Machine-learning estimates, not calculations

Li on the Ce site neighboring Mo on the Ce site (Li_Ce–Mo_Ce) in ceria (ceric oxide) was studied in ML-predicted HSE06 hybrid DFT (remark: shallow levels aren't counted), where its ε(-1/-2) − Ev equals 2.98 eV.